Calculated results with some random noise added

approximate HSE06 predicts that the nearest-neighbour configuration of the Ge_C substitutional defect and Sn occupying one C site in diamond (remark: Ge_C–Sn_C(0) may not be converged) has a binding energy (attraction positive) for Ge_C(0) + Sn_C(0) → Ge_C–Sn_C(0) of -3.71 eV.
approximate HSE06 gives a single S atom replacing O immediately neighbouring Ta substituting for Hf in monoclinic HfO2 (remark: the host may rearrange around S_O–Ta_Hf(+7); S_O–Ta_Hf(+7) may not be converged; S_O(+8) may not be converged; a level of S_O–Ta_Hf may be missing) a binding energy with the Fermi level at the host's own trapped hole's level of -1.98 eV.
approximate HSE06 predicts that an yttrium atom occupying a zirconium site beside nitrogen replacing an oxygen atom in HfZrO4 in Pc (an ordered alloy) (remark: the host may rearrange around N_O–Y_Zr(+6); N_O–Y_Zr(+6) may not be converged; the host may rearrange around N_O–Y_Zr(+4); N_O–Y_Zr(+4) may not be converged) has a +6/+4 charge-state transition energy above the VBM of 0.65 eV.
approximate HSE06 predicts that a Ga atom occupying a Zr site next to substitutional La on the Zr sublattice in m-ZrO2 (remark: the host may rearrange around Ga_Zr–La_Zr(0)) has a 0/-2 level below the conduction band minimum of 3.47 eV.
approximate r2SCAN predicts that Cl migration by the vacancy mechanism in ZnS in F-43m (zinc-blende, on S's site, paired with a vacancy of S, charge +1) has a rate-limiting migration barrier (in all three dimensions) of 2.79 eV.
approximate HSE06 gives a Cl atom occupying a C site paired with a Si vacancy in 4H-SiC a E(0/-1) − E_VBM of 2.18 eV.
approximate HSE06 gives the Al_Si substitutional defect next to Ga occupying one Si site in silicon a thermodynamic charge transition level (0/-1) from the valence band of 0.26 eV.
approximate HSE06 gives a complex of Be on the Ga site and Ge at a Ga site in β-Ga2O3 a neutral binding energy of 3.66 eV.
approximate HSE06 gives a vacancy left by a missing O atom and the Sn_Si substitutional defect side by side in α-quartz SiO2 (remark: Sn_Si–v_O(+2) may not be converged) a binding energy (positive if they attract) (Sn_Si(0) + v_O(+2) → Sn_Si–v_O(+2)) of 0.85 eV.
approximate r2SCAN predicts that interstitially diffusing Ni, q = 0 in Y3Al5O12 in Ia-3d (garnet) has a hopping barrier for long-range diffusion (in all three dimensions) of 0.36 eV.
approximate HSE06 gives Ag in interstitial configuration carrying total charge 0 in CaF2 in Fm-3m (fluorite-type, unpaired electrons: 1) an energy barrier for diffusion (excluding formation) (in all three dimensions) of 0.84 eV.
approximate HSE06 gives gallium replacing a zinc atom paired with a vacancy on the indium site in crystalline InGaZnO4, with Ga and Zn ordered in rows (remark: Ga_Zn–v_In can rearrange into a lower defect) a binding energy (positive if they attract) (Ga_Zn(+1) + v_In(-3) → Ga_Zn–v_In(-2)) of 1.02 eV.
approximate HSE06 gives the H_i defect immediately neighbouring Mg occupying one B site in BN in F-43m an energy gain upon Mg_B(0) + H_i(+1) → Mg_B–H_i(+1) of 1.04 eV.
approximate HSE06 predicts that B at a site normally held by Al paired with the O-on-N substitution at nearest-neighbour distance in wurtzite AlN has a charge-neutral pair binding energy of 1.88 eV.
approximate HSE06 predicts that the Al_In-N_O pair in bixbyite In2O3 (remark: the host may rearrange around Al_In–N_O(+5); Al_In–N_O(+5) may not be converged; the host may rearrange around Al_In–N_O(+4)) has a +5/+4 thermodynamic level (from VBM) of 0.01 eV.
approximate HSE06 gives one Li atom in place of a host Ga atom as a nearest neighbour of P at a site normally held by N in wurtzite GaN (remark: Li_Ga–P_N can rearrange into a lower defect) a defect-pair binding energy for Li_Ga(-1) + P_N(0) → Li_Ga–P_N(-1) of 0.9 eV.
approximate HSE06 gives the 1NN complex of the Y-on-Ge substitution with a single F atom replacing O in alpha-quartz GeO2 in P3121 (remark: the host may rearrange around F_O–Y_Ge(+2)) a distance of the +2/+1 level below the conduction band of 4.76 eV.
approximate HSE06 predicts that interstitial H in corundum (Al2O3) has a position of the +1/-1 level above the VBM of 5.59 eV.
approximate r2SCAN gives S migration by the vacancy mechanism in ZrSiO4 in I41/amd (zircon-type, on O's site, paired with a vacancy of O, charge +2) a long-range migration barrier (in all three dimensions) of 2.63 eV.
approximate HSE06 gives a single Si atom replacing N paired with Si on the N sublattice at nearest-neighbour distance in β-Si3N4 a thermodynamic charge transition level (+2/0) from the valence band of 1.5 eV.
approximate HSE06 gives the Na_Sn substitutional defect with a single Ga atom replacing Sn as its nearest neighbour in alpha-SnO in P4/nmm a charge-neutral pair binding energy of 0.57 eV.
approximate HSE06 predicts that the P_S-Ta_Mo complex in 2H-MoS2 has a binding energy (positive if they attract) (Fermi level at mid-gap) of -0.74 eV.
approximate HSE06 predicts that a V_O vacancy next to a H_i interstitial in anatase TiO2 has a binding energy of the pair in charge state +3 of 0.22 eV.
approximate HSE06 gives a nearest-neighbor pair of yttrium in place of one hafnium atom and a fluorine atom occupying an oxygen site in HfSiO4 in I41/amd (remark: the host may rearrange around F_O–Y_Hf(-2); the host may rearrange around F_O(-1)) an energy gain upon F_O(-1) + Y_Hf(-1) → F_O–Y_Hf(-2) of 0.02 eV.
approximate r2SCAN gives migration of interstitial Pd in Y2O3 in Ia-3 (bixbyite, charge 0) a rate-limiting migration barrier (in all three dimensions) of 0.05 eV.
approximate HSE06 predicts that the F_O-V_La complex in hexagonal La2O3 (remark: F_O–v_La can rearrange into a lower defect) has a -2/-3 charge-state transition energy above the VBM of 5.03 eV.
approximate HSE06 gives Si on Sb's site next to Zn on Ga's site in zinc-blende GaSb in F-43m a binding energy (positive if they attract) (Si_Sb(-1) + Zn_Ga(-1) → Si_Sb–Zn_Ga(-2)) of -0.33 eV.
approximate HSE06 predicts that a Li interstitial beside a Li_Zn substitution in wurtzite ZnO (remark: a level of Li_Zn(0) may be missing; Li_Zn probably holds its hole too weakly here) has a binding energy (Fermi level at the valence band's top) of 0.8 eV.
approximate HSE06 gives the 1NN complex of S on the Ge sublattice with substitutional P on the Ge site in germanium (remark: at or just beyond a band edge in HSE06) a charge transition level (+1/-1) below the conduction band minimum of -0.18 eV.
approximate HSE06 gives a Li atom occupying a Mg site next to a Ti atom occupying a Mg site in rock-salt MgO a +1/0 charge-state transition energy above the VBM of 3.89 eV.
approximate HSE06 gives Sn replacing a Ga atom paired with substitutional Te on the As sublattice in zinc-blende GaAs in F-43m a binding energy (attraction positive) for Sn_Ga(+1) + Te_As(+1) → Sn_Ga–Te_As(+2) of -1.27 eV.
approximate HSE06 gives a nearest-neighbor pair of F on the O site and a F_O substitution in orthorhombic Si2N2O a binding energy (positive if they attract) (F_O(+1) + F_O(+1) → F_O–F_O(+2)) of -0.5 eV.